Estimated by a model fitted to DFT

Within ML-estimated r2SCAN+rVV10, an orthorhombic Ba2PdF6(100)/stannite Cu2CdSnTe4(001) junction is found to have a work of separation of 0.51 J/m².
a tetragonal FePt(101)/rock-salt ErAs(100) junction was studied in ML-estimated r2SCAN+rVV10, where its work of separation equals 2.19 J/m².
Within ML-estimated r2SCAN+rVV10, a K(110) coating on TiSi(110) (remark: this method has passed no lab check, and failed one on pairs that react) is found to have a work of separation of 0.94 J/m².
Fe(110) on SiO2(111) (α-cristobalite structure) was studied in ML-estimated r2SCAN+rVV10 (remark: this method failed a lab check: a work of adhesion's change between two substrates), where its work of separation equals 1.21 J/m².
Within ML-estimated r2SCAN+rVV10, a hexagonal CrSb(10-10)/cubic LaS(100) junction is found to have a work of separation of 1 J/m².
Within ML-estimated r2SCAN+rVV10, Fm-3m Ca(100) on I-42m Cu2CdSnS4(001) (remark: this method failed a lab check: work of separation) is found to have a work of separation of 3.88 J/m².
a tetragonal Pd4Se(001)/pyrochlore La2Sn2O7(100) junction was studied in ML-estimated r2SCAN+rVV10 (remark: this method failed a lab check: work of separation), where its work of separation equals 2.03 J/m².
a fluorite-type PrH2(111)/trigonal CaZn2P2(10-11) junction was studied in ML-estimated r2SCAN+rVV10 (remark: this method failed a lab check: work of separation), where its work of separation equals 0.91 J/m².
a bcc Na(110)/monoclinic TaON(11-1) junction was studied in ML-estimated r2SCAN+rVV10 (remark: this method failed a lab check: work of separation), where its work of separation equals 1 J/m².
Within ML-estimated r2SCAN+rVV10, a rhombohedral ZnPtF6(01-12)/rhombohedral AgScO2(0001) junction is found to have a work of separation of 0.7 J/m².
an orthorhombic Nb2B3(010)/hexagonal Hf(10-11) junction was studied in ML-estimated r2SCAN+rVV10, where its work of separation equals 4.49 J/m².
an orthorhombic NiGe(101)/CrB-type NiB(111) junction was studied in ML-estimated r2SCAN+rVV10, where its work of separation equals 2.99 J/m².
an α-Ga(001)/fcc Pt(111) junction was studied in ML-estimated r2SCAN+rVV10, where its work of separation equals 3.68 J/m².
Fm-3m TbAs(100) on P213 ZrOS(110) was studied in ML-estimated r2SCAN+rVV10 (remark: this method failed a lab check: work of separation), where its work of separation equals 0.96 J/m².
Within ML-estimated r2SCAN+rVV10, a cubic HfN(100)/cubic CoGa(110) junction is found to have a work of separation of 2.67 J/m².
Within ML-estimated r2SCAN+rVV10, an orthorhombic Ba2ZnSb2(010)/tetragonal Ba3SiO5(001) junction is found to have a work of separation of 0.87 J/m².
a CsCl-type TlCl(100)/tetragonal BaMoO4(112) junction was studied in ML-estimated r2SCAN+rVV10, where its work of separation equals 0.36 J/m².
Within ML-estimated r2SCAN+rVV10, a cubic Yb(100)/hexagonal Cd(0001) junction is found to have a work of separation of 1.55 J/m².
Fm-3m SrO(100) on Fm-3m AgBr(100) was studied in ML-estimated r2SCAN+rVV10, where its work of separation equals 0.62 J/m².
Within ML-estimated r2SCAN+rVV10, a hexagonal HfB2(11-20)/orthorhombic ScAlO3(001) junction (remark: this method failed a lab check: work of separation) is found to have a work of separation of 2.91 J/m².
Within ML-estimated r2SCAN+rVV10, a hexagonal LiPd(10-10)/hexagonal InGaO3(11-20) junction (remark: this method failed a lab check: work of separation) is found to have a work of separation of 2.08 J/m².
P63/mmc Cr2AlC(0001) on R3m Sb2TeSe2(0001) was studied in ML-estimated r2SCAN+rVV10 (remark: this method failed a lab check: work of separation), where its work of separation equals 1.85 J/m².
Within ML-estimated r2SCAN+rVV10, a hexagonal Ho(0001)/cubic LaTe(100) junction is found to have a work of separation of 1.4 J/m².
Within ML-estimated r2SCAN+rVV10, a tetragonal FePd(001)/cubic ScPt3(100) junction is found to have a work of separation of 4.88 J/m².